ML estimates for real and hypothetical materials:

Formula; Space group; Functional; N(EF) [per eV per atom]
tetragonal TiAl2Pd3; P4/mmm, No. 123; ML-r2SCAN; 0.516